Machine-learning estimates, not calculations

Formula	Functional	Remark	Work of separation [J/m²]
Cmcm ScSi(010) on I4/m Ti5Te4(110)	estimated r2SCAN+rVV10	-	1.3
Pnna SnWO4(010) on Cmc21 Ge2ON2(100)	estimated r2SCAN+rVV10	-	1.51
Pnma PdSi (101) deposited on I4/mmm Sr4P2O (001)	estimated r2SCAN+rVV10	this method failed a lab check: work of separation	1.27
R-3m SrSn2As2(0001) on C2/m TiO(20-1)	estimated r2SCAN+rVV10	-	0.94
P21/m ZrTe3 (001) deposited on Pnma YScO3 (001)	estimated r2SCAN+rVV10	this method failed a lab check: work of separation	0.55
P-6m2 MoC (10-10) deposited on R-3m Bi2Se3 (0001)	estimated r2SCAN+rVV10	this method failed a lab check: work of separation	0.47
Pm-3m RuAl (100) deposited on Cmcm YGe (001)	estimated r2SCAN+rVV10	-	4.2
wurtzite-type BeO (11−20)/Ba (110) interface	estimated r2SCAN+rVV10	this method failed a lab check: a work of adhesion's change between two substrates	0.53
P63/mmc ZrNi3 (10-10) deposited on I4/m Ta4N5 (100)	estimated r2SCAN+rVV10	-	3.3
P63/mmc NiSb (10-11) deposited on R-3m Cs2O (0001)	estimated r2SCAN+rVV10	this method failed a lab check: work of separation	0.52
Fm-3m Ca (100) deposited on Pm-3m MgPd (111)	estimated r2SCAN+rVV10	-	2.47
Fdd2 Y3Ge5 (010) deposited on Pm-3m RuAl (111)	estimated r2SCAN+rVV10	-	4.04
P-6m2 MoP (0001) deposited on Pnma SrSnO3 (001)	estimated r2SCAN+rVV10	this method failed a lab check: work of separation	3.15
P63/mmc Pm(0001) on I4/mmm ZrH2(101)	estimated r2SCAN+rVV10	-	1.99
R-3m Sr3V2O8 (0001) deposited on Cmce KO (111)	estimated r2SCAN+rVV10	-	0.64
P-31c Ti3O(10-10) on R-3m Ti5Al2C3(0001)	estimated r2SCAN+rVV10	-	3.48